# Predictions of a model fitted to DFT for possibly hypothetical materials

crystal  symmetry  functional  phonon free energy at 600 K [meV atom⁻¹]
V3MnO8  Cm  ML-r²SCAN+U  -31
PbSn3Sr2Ra6O16  Pbam  ML-r2SCAN  -117
GaMgY  Pnma  ML-r2SCAN  -159
Ca2PO4Br  Pbcm  ML-r2SCAN  -51
HgAg2GeTe2S2  C2  ML-r²SCAN+rVV10  -224
CdPb3S4  Pm-3m  ML-r²SCAN+rVV10  -227
K3Ta2O7  I4/mmm  ML-r2SCAN  -90
CdTiHo2S6O12  C2/c  ML-r²SCAN+rVV10  -52
InPrSrS4  Pnma  ML-r²SCAN+rVV10  -157
AlGaAg2F6  C2/m  ML-r2SCAN  -123
AgOZnPbSe4  I-4  ML-r²SCAN+rVV10  -202
lead(II) carbonate  R-3m  ML-r²SCAN+rVV10  -47